Surrogate-model predictions

CrB-type NiB(110)/hexagonal Ho(10-10)
functional: surrogate r2SCAN+rVV10
work of separation: 4.04 J/m²